# A fitted model's guesses for known or invented materials

At the ML-HSE06+D3 level, GeCuSe2 (R3m) shows a predicted VBM–CBM gap of 0.00 eV. At the ML-hybrid DFT (HSE06) level, Li4CrGeO6 (C2) shows a predicted VBM–CBM gap of 2.49 eV.